Machine-learning estimates, not calculations

Task: estimate the ML-estimated r2SCAN+rVV10 result for Pm-3m CsPbCl3(100) on F-43m AlAs(100).
Answer: ideal work of separation (W_sep) 1.16 J/m^2

Q: What does ML-estimated r2SCAN+rVV10 give for tetragonal Ba₂ZrO₄(001) grown on tetragonal BiOI(001)?
A: The ideal work of separation (W_sep) is 0.35 J/m^2.

Task: estimate the ML-estimated r2SCAN+rVV10 result for cubic YbIn(111) grown on orthorhombic InGaN₂(100) [wurtzite (11-20)] (remark: this method failed a lab check: work of separation).
Answer: ideal work of separation (W_sep) 2.14 J/m^2

Task: estimate the ML-estimated r2SCAN+rVV10 result for tetragonal In(101) grown on cubic PtSn₂(111).
Answer: ideal work of separation (W_sep) 1.04 J/m^2

Task: estimate the ML-estimated r2SCAN+rVV10 result for cubic TbAs(100) grown on tetragonal Cu₂CdGeTe₄(001) (remark: this method failed a lab check: work of separation).
Answer: ideal work of separation (W_sep) 0.67 J/m^2

Task: estimate the ML-estimated r2SCAN+rVV10 result for orthorhombic Pd₃S(110) grown on rhombohedral MoB₂(101̄1).
Answer: ideal work of separation (W_sep) 3.58 J/m^2

Q: What does ML-estimated r2SCAN+rVV10 give for hexagonal NbN(101̄2) grown on cubic CaS(100) (remark: this method failed a lab check: work of separation)?
A: The ideal work of separation (W_sep) is 1.76 J/m^2.

Q: What does ML-estimated r2SCAN+rVV10 give for monoclinic MoO₂(100) grown on monoclinic TiO(001)?
A: The ideal work of separation (W_sep) is 2.65 J/m^2.

Q: What does ML-estimated r2SCAN+rVV10 give for orthorhombic HfSi(001) grown on orthorhombic K₂Se₃(110) (remark: this method failed a lab check: work of separation)?
A: The ideal work of separation (W_sep) is 1.2 J/m^2.

Q: What does ML-estimated r2SCAN+rVV10 give for cubic Cu(111) grown on rhombohedral NaHoS₂(0001) (remark: this method failed a lab check: work of separation)?
A: The ideal work of separation (W_sep) is 0.4 J/m^2.

Q: What does ML-estimated r2SCAN+rVV10 give for cubic Ni₃Si(100) grown on tetragonal La₂Pd₂O₅(100) (remark: this method failed a lab check: work of separation)?
A: The ideal work of separation (W_sep) is 1.58 J/m^2.

Task: estimate the ML-estimated r2SCAN+rVV10 result for Pm-3m SrMg(111) on P6/mmm YCu5(10-10).
Answer: ideal work of separation (W_sep) 2.17 J/m^2